These calculated values have been blurred a little, so none is exact

| crystal | case | method | charge transition level (-1/-2) below the conduction band minimum [eV] |
|---|---|---|---|
| 4H-SiC | Ge on Si's site next to interstitial C | approximate HSE06 | 0.17 |